{"compound": "Cs7V8In7AuCl48", "space_group": "P312", "method": "ML-r²SCAN+U+rVV10", "effective mass of holes [m0]": 24.4}